Rough figures, taken from calculations and perturbed at random

* theta-aluminum(III) oxide, silicon-on-aluminum substitution complexed with an oxygen vacancy defect: approximate HSE06 binding energy (positive if they attract) (Si_Al(0) + v_O(0) → Si_Al–v_O(0)) 0.85 eV